Surrogate-model predictions

{"compound": "h-BN", "space_group": "P63/mmc", "system": "Ga on B's site next to Ga on B's site", "method": "ML-predicted HSE", "remark": "shallow levels aren't counted", "transition level ε(0/−) measured from the VBM [eV]": 4.86}
{"compound": "theta-Al2O3", "space_group": "C2/m", "system": "Y on Al's site next to a vacancy of Al", "method": "estimated HSE", "pair binding energy (Y(Al)× + Va(Al)× → (Y(Al)-Va(Al))×, > 0 is attractive) [eV]": 0.56}
{"compound": "4H-SiC", "space_group": "P63mc", "system": "Al on Si's site next to Ge on C's site", "method": "ML-HSE", "pair binding energy (Al(Si)′ + Ge(C)• → (Al(Si)-Ge(C))×, > 0 is attractive) [eV]": 0.77}
{"compound": "ferroelectric orthorhombic HfO₂", "system": "N(O)-As(Hf) pair", "method": "surrogate HSE", "remark": "shallow levels aren't counted", "transition level ε(0/2−) measured from the VBM [eV]": 3.85}
{"compound": "cubic BAs", "space_group": "F4̄3m", "system": "Va(As)-Cd(B) pair", "method": "ML-predicted HSE", "remark": "shallow levels aren't counted", "transition level ε(0/−) measured from the VBM [eV]": 1.17}
{"compound": "beta-Si₃N₄", "space_group": "P6₃/m", "system": "Ga(N)-B(Si) pair", "method": "ML-predicted HSE", "remark": "shallow levels aren't counted", "transition level ε(3+/+) measured from the VBM [eV]": 0.85}
{"compound": "m-ZrO₂", "system": "W(Zr)-P(O) pair", "method": "ML-HSE", "pair binding energy (P(O)′ + W(Zr)′ → (P(O)-W(Zr))′′, > 0 is attractive) [eV]": 0.54}
{"compound": "α-quartz SiO₂", "space_group": "P3₂21", "system": "Li(Si)-As(Si) pair", "method": "ML-HSE", "pair binding energy (EF at the CBM, > 0 is attractive) [eV]": -1.42}
{"compound": "ZrSiO₄", "space_group": "I4₁/amd", "system": "B(Zr)-As(Si) pair", "method": "ML-HSE", "pair binding energy (As(Si)• + B(Zr)′ → (As(Si)-B(Zr))×, > 0 is attractive) [eV]": 0.85}
{"compound": "zircon-type HfSiO₄", "system": "Cᵢ-Re(Hf) pair", "method": "ML-predicted HSE", "remark": "shallow levels aren't counted", "transition level ε(3+/2+) measured from the VBM [eV]": 2.21}
{"compound": "tetragonal SrTiO₃", "system": "rhenium interstitial migration, triply positive", "method": "ML-r²SCAN", "migration barrier [eV]": 2.63}
{"compound": "wurtzite AlN", "system": "diffusion of aluminum-site arsenic via aluminum vacancies, singly negative", "method": "estimated r²SCAN", "migration barrier [eV]": 2.87}
{"compound": "wurtzite BeO", "system": "Y(Be)-B(Be) pair", "method": "ML-predicted HSE", "remark": "shallow levels aren't counted", "transition level ε(0/2−) measured from the VBM [eV]": 7.65}
{"compound": "zinc-blende GaP", "space_group": "F-43m", "system": "As on P's site next to Ba on Ga's site", "method": "ML-HSE", "pair binding energy (As(P)× + Ba(Ga)′ → (As(P)-Ba(Ga))′, > 0 is attractive) [eV]": -0.07}
{"compound": "alpha-GaN", "system": "Oᵢ-Coᵢ pair", "method": "surrogate HSE", "pair binding energy (Coᵢ•• + Oᵢ× → (Coᵢ-Oᵢ)••, > 0 is attractive) [eV]": 0.76}
{"compound": "HfZrO4", "space_group": "Pc", "system": "Ga on O's site next to interstitial F, an ordered alloy", "method": "ML-predicted HSE", "pair binding energy (Ga(O)••••• + Fᵢ′ → (Ga(O)-Fᵢ)••••, > 0 is attractive) [eV]": 1.81}